ML-HSE predicts that Ni₂Ca₃O₆ (space group R3̄c) has an optical permittivity ε_opt of 4.74.